Machine-learning estimates, not calculations

| Compound | Symmetry | System | Functional | Remark | Result |
|---|---|---|---|---|---|
| diamond cubic silicon | Fd-3m | nitrogen–chromium complex ($\mathrm{N_{i}}$–$\mathrm{Cr_{i}}$) | estimated HSE06 hybrid DFT | shallow levels aren't counted | (+/0) donor level above the valence band 0.42 eV |
| rutile germania | P4$_2$/mnm | lithium–phosphorus complex ($\mathrm{Li_{i}}$–$\mathrm{P_{O}}$) | surrogate HSE06 hybrid DFT | shallow levels aren't counted | (+/0) donor level above the valence band 1.75 eV |
| monoclinic IGZO | P2/m | cobalt–magnesium complex ($\mathrm{Co_{i}}$–$\mathrm{Mg_{Zn}}$), atomically ordered alloy | ML-estimated HSE06 hybrid DFT | shallow levels aren't counted | (3+/2+) triple donor level above the valence band 0.29 eV |
| tetragonal stannous oxide | P4/nmm | diffusion of interstitial lutetium, tetragonal, 1+ charge state | ML-estimated HSE06 hybrid DFT | - | migration barrier 1.01 eV |
| cubic boron arsenide | F-43m | $\mathrm{V_{B}}$-mediated $\mathrm{Ta_{B}}$ diffusion, zinc-blende, 1+ charge state | ML-predicted r2SCAN meta-GGA | - | migration barrier 4.01 eV |
| monoclinic HfO2 | P21/c | Te on O's site next to Zr on Hf's site | ML-predicted HSE06 hybrid DFT | shallow levels aren't counted | (0/-) acceptor level above the valence band 5.3 eV |
| zincite (zinc(II) oxide) | - | manganese–germanium complex ($\mathrm{Mn_{i}}$–$\mathrm{Ge_{Zn}}$) | surrogate HSE06 hybrid DFT | shallow levels aren't counted | (2+/+) double donor level above the valence band 1.91 eV |
| h-BN | P63/mmc | Zn on B's site next to interstitial Cu | ML-HSE06 hybrid DFT | - | association energy for $\mathrm{Zn_{B}}^{-}$ + $\mathrm{Cu_{i}}^{+}$ ⇌ ($\mathrm{Zn_{B}}$–$\mathrm{Cu_{i}}$)$^{0}$ (energy cost of separating the pair) 1.9 eV |